Predictions of a model fitted to DFT for materials that may not exist.

ML-r²SCAN run on AlP(001)/NbB interface finished: interfacial energy σ = 1.67 J m-2
ML-r²SCAN run on InAlP2(110)/Hf5Si3 interface finished: interfacial energy σ = 0.43 J m-2
ML-r²SCAN run on c-BN(110)/Fe interface finished: interfacial energy σ = 5.07 J m-2
ML-r²SCAN run on InP(110)/TiFe2Ga interface finished: interfacial energy σ = 0.53 J m-2
ML-r²SCAN run on InAs(100)/HfGa3 interface finished: interfacial energy σ = 0.77 J m-2
ML-r²SCAN run on Cd2SeTe(110)/La5Si3 interface finished: interfacial energy σ = -1.71 J m-2
ML-r²SCAN run on β-Ga2O3(-201)/Ni3Sb interface finished: interfacial energy σ = 1.23 J m-2
ML-r²SCAN run on InGaP2(001)/TaSn2 interface finished: interfacial energy σ = 0.71 J m-2
ML-r²SCAN run on N-terminated diamond(100)/Re interface finished: interfacial energy σ = 3.74 J m-2
ML-r²SCAN run on GaN(000-1)/LaOs2 interface finished: interfacial energy σ = 0.26 J m-2
ML-r²SCAN run on CdS(0001)/TaC interface finished: interfacial energy σ = 0.23 J m-2
ML-r²SCAN run on AlSb(001)/Pt2Si interface finished: interfacial energy σ = 0.10 J m-2
ML-r²SCAN run on PdGa on α-Ga2O3(0001) finished: interfacial energy σ = 1.47 J m-2
ML-r²SCAN run on Pd2Si on AlGaN2(10-10) finished: interfacial energy σ = 1.90 J m-2
ML-r²SCAN run on 3C-SiC(110)/ZrNi2Si2 interface finished: interfacial energy σ = 2.47 J m-2
ML-r²SCAN run on β-Ga2O3(100)/Er3Si5 interface finished: interfacial energy σ = -3.91 J m-2